# Values estimated by a neural network for real and hypothetical materials

| formula | space group | method | remark | result |
|---|---|---|---|---|
| AsIn<sub>2</sub>Se<sub>4</sub> | I2<sub>1</sub>2<sub>1</sub>2<sub>1</sub>, #24 | ML-r2SCAN+rVV10 | - | mean electron effective mass 0.7 m_e |
| a-B<sub>0.5</sub>Sc<sub>0.5</sub>O<sub>0.91</sub>N<sub>0.39</sub>/4H-SiC | - | ML-r2SCAN with hybrid band edges | a learned potential made the glass; this method failed a lab check | electron barrier 1.2 eV |